Hf2TiO3N2 (space group Cmc21) | ML-DFT-r2SCAN | predicted band gap 2.66 eV